Al2Bi3Sb9Te2O18 (space group P21) by ML-r2SCAN meta-GGA => electronic permittivity by r2SCAN 5.90
NiGa2O4 (space group I41/amd) by ML-r2SCAN and HSE06 => electronic permittivity 3.84